crystal & space group & functional & estimated band gap [eV] \\
\hline
Ti3SePN & P-3m1 & ML-r²SCAN & 0.00 \\